{"compound": "TaV/amorphous Al2O3 interface", "method": "ML-r2SCAN", "remark": "a learned potential made the glass", "W_sep (unrelaxed) [J/m²]": 3.13}
{"compound": "BiB15Se16", "space_group": "Cm", "system": "neutral vacant Bi site (Va_Bi), Bi-rich chemical potentials", "method": "ML-r2SCAN+rVV10", "ΔEf [eV]": 1.04}